Output of a DFT surrogate for known or invented materials:

InS (010)/ThO2 (111) by ML-r2SCAN+rVV10 with HSE06 band edges => conduction offset (film less substrate) -2.38 eV
HfMoC2 (#16) by ML-r²SCAN => reflectance (dip in reflectance) 44.5 %
BaRhAu (#12) by ML-r2SCAN+rVV10 => permittivity at 633 nm (ε2) 16.2
Ca2Pd3SnNi4 (#115) by ML-r²SCAN => permittivity at 633 nm (ε1) -7.4